Estimated by a model fitted to DFT

We ran surrogate r²SCAN on P migration by the interstitial mechanism in GaSb (space group F-43m) (zinc-blende, charge -1) and found that its migration barrier is 0.67 eV.
When substitutional Na on the In site complexed with substitutional Ba on the In site in IGZO (space group P2/m) (an ordered alloy) is calculated with surrogate HSE06 (remark: shallow levels aren't counted), the trap level E$_{t}$ − E$_{v}$ (0/+) is 0.53 eV.
When a vacancy of O next to interstitial N in beta-Ga2O3 (space group C2/m) is calculated with ML-predicted HSE06 (remark: shallow levels aren't counted), the trap level E$_{t}$ − E$_{v}$ (−/+) is 3.59 eV.
When a Cl interstitial complexed with substitutional P on the Si site in 3C-silicon carbide is calculated with ML-HSE06 (remark: shallow levels aren't counted), the trap level E$_{t}$ − E$_{v}$ (0/2+) is 1.53 eV.
We ran ML-predicted HSE06 on substitutional S on the O site complexed with substitutional Al on the In site in bixbyite indium oxide (space group Ia-3) and found that its E$_{bind}$ (energy cost of separating the pair) for Al$_{In}^{0}$ + S$_{O}^{2+}$ -> (Al$_{In}$–S$_{O}$)$^{2+}$ is 0.76 eV.
When diffusion of interstitial Pd in lanthanum oxide (space group P-3m1) (hexagonal, q=0) is calculated with ML-estimated r²SCAN, the migration barrier is 0.59 eV.
We ran estimated r²SCAN on diffusion of interstitial Cr in alumina (space group R-3c) (corundum, q=+1) and found that its migration barrier is 3.11 eV.
We ran ML-estimated HSE06 on a Cu interstitial complexed with substitutional W on the Hf site in monoclinic hafnium oxide and found that its E$_{bind}$ (energy cost of separating the pair) for W$_{Hf}^{0}$ + Cu$_{i}^{+}$ -> (W$_{Hf}$–Cu$_{i}$)$^{+}$ is 0.39 eV.
When substitutional P on the B site complexed with substitutional Be on the B site in h-boron nitride is calculated with surrogate HSE06, the E$_{bind}$ (energy cost of separating the pair) for Be$_{B}^{-}$ + P$_{B}^{0}$ -> (Be$_{B}$–P$_{B}$)$^{-}$ is 0.57 eV.
We ran surrogate HSE06 on As on Si's site next to Hf on Si's site in α-quartz SiO2 (space group P3221) and found that its E$_{bind}$ (energy cost of separating the pair) for As$_{Si}^{+}$ + Hf$_{Si}^{0}$ -> (As$_{Si}$–Hf$_{Si}$)$^{+}$ is 0.26 eV.
We ran ML-predicted HSE06 on substitutional Li on the Ga site complexed with substitutional Br on the N site in hexagonal gallium nitride and found that its E$_{bind}$ (energy cost of separating the pair) for E$_{F}$ = E$_{v}$ + E$_{g}$/2 is 2.96 eV.
When substitutional Zr on the Mg site complexed with substitutional Ga on the Mg site in magnesium oxide (space group Fm-3m) is calculated with estimated HSE06, the E$_{bind}$ (energy cost of separating the pair) for Ga$_{Mg}^{-}$ + Zr$_{Mg}^{0}$ -> (Ga$_{Mg}$–Zr$_{Mg}$)$^{-}$ is 0.58 eV.
When a H interstitial complexed with substitutional Sn on the Al site in wurtzite aluminum nitride is calculated with ML-predicted HSE06, the E$_{bind}$ (energy cost of separating the pair) for Sn$_{Al}^{+}$ + H$_{i}^{-}$ -> (Sn$_{Al}$–H$_{i}$)$^{0}$ is 1.08 eV.
When substitutional P on the Sn site complexed with substitutional Hf on the Sn site in rutile tin dioxide (space group P4$_{2}$/mnm) is calculated with ML-predicted HSE06, the E$_{bind}$ (energy cost of separating the pair) for neutral pair from neutral constituents is 0.24 eV.
When Si on Ga's site next to Zr on Ga's site in zinc-blende GaAs (space group F-43m) is calculated with ML-estimated HSE06, the E$_{bind}$ (energy cost of separating the pair) for neutral pair from neutral constituents is -0.22 eV.
When Al migration by the interstitial mechanism in ZrO2 (space group P21/c) (monoclinic, charge +3) is calculated with ML-predicted r²SCAN, the migration barrier is 2.21 eV.
When diffusion of interstitial Cu in ordered Hf$_{0.5}$Zr$_{0.5}$O$_{2}$ (space group Pc) (ordered ferroelectric, q=+2) is calculated with ML-r²SCAN, the migration barrier is 1.58 eV.
We ran ML-predicted r²SCAN on Ru migration by the interstitial mechanism in Y3Al5O12 (space group Ia-3d) (garnet, charge +2) and found that its migration barrier is 1.45 eV.
When Nb on B's site next to interstitial Cr in cubic BAs (space group F-43m) is calculated with ML-HSE06, the E$_{bind}$ (energy cost of separating the pair) for Nb$_{B}^{0}$ + Cr$_{i}^{0}$ -> (Nb$_{B}$–Cr$_{i}$)$^{0}$ is 0.82 eV.
We ran ML-predicted HSE06 on a N interstitial complexed with substitutional B on the Ce site in fluorite ceria and found that its E$_{bind}$ (energy cost of separating the pair) for E$_{F}$ = E$_{v}$ + E$_{g}$/2 is 2.24 eV.
We ran surrogate HSE06 on substitutional Si on the Zn site complexed with substitutional As on the Zn site in zincite (zinc oxide) and found that its E$_{bind}$ (energy cost of separating the pair) for As$_{Zn}^{2+}$ + Si$_{Zn}^{2+}$ -> (As$_{Zn}$–Si$_{Zn}$)$^{4+}$ is -1.68 eV.
When a Cr interstitial complexed with a substitutional Si atom in diamond (carbon) is calculated with estimated HSE06, the E$_{bind}$ (energy cost of separating the pair) for Si$_{C}^{0}$ + Cr$_{i}^{+}$ -> (Si$_{C}$–Cr$_{i}$)$^{+}$ is 0.35 eV.
We ran ML-estimated HSE06 on a Cr interstitial complexed with substitutional Al on the Ga site in cubic gallium phosphide and found that its E$_{bind}$ (energy cost of separating the pair) for E$_{F}$ = E$_{v}$ + E$_{g}$/2 is 0.12 eV.
When substitutional Re on the W site complexed with substitutional Be on the W site in 2H-tungsten diselenide (space group P6$_{3}$/mmc) is calculated with ML-predicted HSE06, the E$_{bind}$ (energy cost of separating the pair) for Be$_{W}^{-}$ + Re$_{W}^{+}$ -> (Be$_{W}$–Re$_{W}$)$^{0}$ is 0.58 eV.
When substitutional S on the O site complexed with substitutional P on the Ge site in α-quartz germanium dioxide is calculated with ML-HSE06, the E$_{bind}$ (energy cost of separating the pair) for P$_{Ge}^{-}$ + S$_{O}^{0}$ -> (P$_{Ge}$–S$_{O}$)$^{-}$ is 1.05 eV.
We ran ML-estimated r²SCAN on diffusion of interstitial W in lithium tantalate (space group R3c) (rhombohedral, q=+4) and found that its migration barrier is 3.14 eV.
We ran ML-predicted r²SCAN on diffusion of interstitial Sb in yttrium oxyfluoride (space group R-3m) (rhombohedral, q=+3) and found that its migration barrier is 1.94 eV.
When substitutional Ta on the W site complexed with substitutional Si on the W site in 2H-tungsten disulfide (space group P6$_{3}$/mmc) is calculated with ML-HSE06 (remark: shallow levels aren't counted), the trap level E$_{t}$ − E$_{v}$ (3−/2−) is 1.27 eV.
We ran ML-HSE06 on substitutional F on the S site complexed with substitutional Ag on the Mo site in 2H-molybdenum disulfide (space group P6$_{3}$/mmc) (remark: shallow levels aren't counted) and found that its trap level E$_{t}$ − E$_{v}$ (2−/−) is 0.93 eV.
When substitutional Sb on the Cu site complexed with substitutional La on the Cu site in cuprite (cuprous oxide) is calculated with ML-HSE06 (remark: shallow levels aren't counted), the trap level E$_{t}$ − E$_{v}$ (0/+) is 1.48 eV.
We ran ML-predicted HSE06 on a Be interstitial complexed with substitutional Hf on the Si site in beta-silicon nitride and found that its E$_{bind}$ (energy cost of separating the pair) for Hf$_{Si}^{0}$ + Be$_{i}^{2+}$ -> (Hf$_{Si}$–Be$_{i}$)$^{2+}$ is 0.46 eV.
When diffusion of Al-site Cu via Al vacancies in aluminum arsenide (space group F-43m) (zinc-blende, q=-5) is calculated with estimated r²SCAN, the migration barrier is 1.74 eV.